{"formula": "AlP/Al0.5625Ga0.4375As0.6875P0.3125 on GaAs(001)", "xc": "ML-HSE06 + spin-orbit coupling", "remark": "this method failed a lab check", "electron barrier from the first layer into the second [eV]": 0.5}
{"formula": "interface of AlAs0.4375P0.5625 with In0.625Al0.375As0.5Sb0.5, coherently strained to (001)-oriented In0.125Al0.875Sb", "xc": "ML-HSE06 + spin-orbit coupling", "remark": "this method failed a lab check", "electron barrier from the first layer into the second [eV]": 0.3}
{"formula": "interface of Al0.0625Ga0.9375N with ZnO, coherently strained to (0001)-oriented In0.3125Ga0.6875N", "xc": "ML-HSE06 + spin-orbit coupling", "remark": "this method failed a lab check", "electron barrier from the first layer into the second [eV]": -0.3}
{"formula": "interface of In0.1875Ga0.8125Sb with In0.0625Al0.1875Ga0.75Sb, coherently strained to (110)-oriented In0.875Al0.125As", "xc": "ML-HSE06 + spin-orbit coupling", "remark": "this method failed a lab check", "electron barrier from the first layer into the second [eV]": 0.1}
{"formula": "Zn0.1875Cd0.8125Se/In0.25Ga0.75As on ZnTe(110)", "xc": "ML-HSE06 + spin-orbit coupling", "remark": "this method failed a lab check", "electron barrier from the first layer into the second [eV]": -0.4}
{"formula": "interface of Zn0.0625Cd0.9375Se with In0.875Al0.125As0.5Sb0.5, coherently strained to (110)-oriented InAs", "xc": "ML-HSE06 + spin-orbit coupling", "remark": "this method failed a lab check", "electron barrier from the first layer into the second [eV]": 0.2}
{"formula": "interface of ZnS0.5625Se0.125Te0.3125 with AlAs, coherently strained to (001)-oriented ZnTe", "xc": "ML-HSE06 + spin-orbit coupling", "remark": "this method failed a lab check", "electron barrier from the first layer into the second [eV]": 0.1}
{"formula": "interface of In0.1875Al0.3125Ga0.5As with In0.25Al0.6875Ga0.0625P, coherently strained to (001)-oriented In0.375Al0.625As", "xc": "ML-HSE06 + spin-orbit coupling", "remark": "this method failed a lab check", "electron barrier from the first layer into the second [eV]": 0.0}
{"formula": "interface of In0.625Ga0.375As with InAs, coherently strained to (001)-oriented GaSb", "xc": "ML-HSE06 + spin-orbit coupling", "remark": "this method failed a lab check", "electron barrier from the first layer into the second [eV]": 0.0}
{"formula": "interface of Al0.0625Ga0.9375As0.4375Sb0.5625 with In0.875Al0.125P, coherently strained to (110)-oriented InP", "xc": "ML-HSE06 + spin-orbit coupling", "remark": "this method failed a lab check", "electron barrier from the first layer into the second [eV]": -0.2}
{"formula": "In0.125Ga0.875As/Hg0.125Mg0.875S on Si(001)", "xc": "ML-HSE06 + spin-orbit coupling", "remark": "this method failed a lab check", "electron barrier from the first layer into the second [eV]": 0.0}
{"formula": "Al0.875Ga0.125As0.0625Sb0.9375/In0.0625Ga0.9375As0.3125Sb0.6875 on GaSb(001)", "xc": "ML-HSE06 + spin-orbit coupling", "remark": "this method failed a lab check", "electron barrier from the first layer into the second [eV]": -0.8}